Calculated results with some random noise added

crystal, system, theory, remark, result
m-hafnium(IV) oxide, W_Hf-S_O associate, approximate HSE, S_O–W_Hf(+8) may not be converged; the host may rearrange around S_O–W_Hf(+8); S_O(+8) may not be converged; a level of S_O–W_Hf may be missing, complex binding energy for Fermi level at the host's own trapped hole's level (positive means attraction) -2.59 eV
c-elemental silicon, In_Si-B_Si associate, approximate HSE, -, complex binding energy for (B_Si–In_Si)^2- formed from B_Si^- + In_Si^- (positive means attraction) -0.46 eV